- cerium manganese iron boride (CeMnFeB₆) [Imm2, #44], (010) face: ML-DFT (r2SCAN) work function 3.67 eV
- glassy Cr–Ge–Te–Se (14 at.% Cr, 11 at.% Ge, 62 at.% Te and 13 at.% Se): an ML model of a learned potential density 5.13 g/cm³
- lutetium iron boride (Lu₂FeB₆) [Pbam, #55], (120) face: ML-BEEF-vdW, on RPBE's structures adsorption energy of H by BEEF-vdW -1.04 eV
- interface of GaSb with In₀.₈₁₂₅Ga₀.₁₈₇₅P on a (001) GaAs₀.₈₇₅Sb₀.₁₂₅ substrate: ML-HSE06 + SOC (remark: this method failed a lab check) hole barrier from the first layer into the second 1.42 eV
- barium copper tantalum telluride (Ba₂CuTaTe₅) [P2₁/c, #14]: ML-r2SCAN+rVV10 static dielectric constant 20.7
- Zr2Pd3 [I4/mmm], (211) surface: ML-RPBE adsorption energy of H by RPBE -0.58 eV
- Sn2Ge3O5F10 [Cm]: ML-r2SCAN and r2SCAN+rVV10 static dielectric constant 8.1
- (Mg,Sc)Ox-inserted amorphous SiO₂/HfO₂ (inserted cations: 50% Mg, 50% Sc): ML-DFT (r2SCAN) (remark: a learned potential made the glass; this method failed a lab check; the HfO2 is largely crystalline) threshold shift -0.256 V
- InMgSiN₃ [Cc, #9]: ML-DFT (r2SCAN) shear modulus 90 GPa
- BaInSi₂Pd₂ [P4̄m2, #115]: ML-DFT-PBEsol phonon-limited resistivity at 300 K 22.4 μΩ cm
- tetragonal Nb₅Si₃(110)/orthorhombic HfTe₅(010): ML-r2SCAN+rVV10 (remark: this method failed a lab check) work of separation 1.83 J/m²
- In₄HgAs₄Se [R3m, #160], bromine substituting for selenium: ML-r2SCAN+rVV10 with HSE06 band edges (remark: further charges may be stable) transition level above valence band (+1/0) 0.27 eV
- intermetallic Ca₂NiRhZn (100) [Imm2, #44]: ML-DFT (r2SCAN) work function 2.98 eV
- hafnium zirconium arsenide (HfZr₂As₃) [Cmcm, #63], (110) face: ML-RPBE adsorption energy of H by RPBE -0.67 eV
- gadolinium yttrium mercury selenide (Gd₇YHg₂Se₄) [P3m1, #156]: ML-DFT (r2SCAN) plasma energy in r2SCAN 2.03 eV
- trigonal Ge₂Sb₂Te₅(0001) on top of tetragonal CaHCl(001): ML-r2SCAN+rVV10 with HSE06 band edges valence offset (film less substrate) 2.76 eV
- Cu(111)/AlF₃(011̄2) interface: ML-r2SCAN+rVV10 with HSE06 band edges electron barrier 2.03 eV
- RbLiP2O6 [Fdd2], (010) surface: ML-DFT (r2SCAN) surface energy 0.44 J/m2
- amorphous Sb90La10 oxide: ML-r2SCAN+rVV10 (remark: a learned potential made the glass) density 5.79 g/cm³
- Hf2PtBe3 [P63/mmc]: ML-DFT (r2SCAN) formation energy -0.55 eV/atom
- ordered Li₀.₅Rb₀.₅Hg₀.₅Mg₀.₅O₂ [I4̄, #82]: ML-DFT (r2SCAN) shear modulus 19.0 GPa
- manganese platinum oxide (MnPt₂O₆) [Pnnm, #58]: ML-r2SCAN+U and HSE06 static dielectric constant 15.0
- glassy Sc₀.₅₂Si₀.₄₂Mg₀.₀₆Ox: an ML model of a learned potential density 3.10 g/cm³
- SeCo₂Zn₃ (100) [Cmcm, #63]: ML-DFT (r2SCAN) work function 4.49 eV